Cu6AgAu [I4/mmm] was studied in ML-r2SCAN, where its Q_LSP (−ε′/ε″) at 633 nm equals 1.52.